MnIr₂(110) in I4/mmm, no. 139 by ML-DFT-r2SCAN => adsorption energy of H by r2SCAN -0.62 eV